La4Mn6Ga3Ni6 (R3) / ML-r2SCAN / d ln μ/d ln V of the magnetic moment μ: 0.64
KCuAsO4 (Pbca) / ML-r²SCAN+U / bandwidth of spin-wave excitations: 14.5 meV
SrYNiTaO6 (Pc) / ML-r²SCAN+U / ferromagnetic stabilization energy relative to the lowest competing magnetic order: -5 meV per magnetic atom
Ca2YKS4 (P-31m) / ML-r2SCAN / estimated V(∂E_g^dir/∂V): 1.60 eV
HfCoAuPd (F-43m), (110) facet / ML-r2SCAN / isotropic part of the surface stress tensor (positive for tension): 2.53 N/m
Cs2ZnBr4 (Pnma) / ML-r²SCAN+rVV10 shifted to the HSE06 gap / optical birefringence (λ → ∞): 0.0154
Ni2Co2SeS7 (P1) / ML-r2SCAN / interband contribution to ε_2 at 0.5 eV: 15.0
Mn(PO4)F (C2/c) / ML-r²SCAN+U / bandwidth of spin-wave excitations: 14.3 meV
CsFePO4 (Pnma) / ML-r²SCAN+U / bandwidth of spin-wave excitations: 3.3 meV
LiMnSi2O6 (C2/c) / ML-r²SCAN+U and HSE06 / ω_LO,max: 1177 cm⁻¹
Ho7Co6Sn23 (P-3m1) / ML-r2SCAN / longitudinal wave speed c_L: 4.10 km s⁻¹
La (111) coating on LaOCl (001) (matlockite structure) / ML-r²SCAN+rVV10 / interfacial distance: 2.61 Å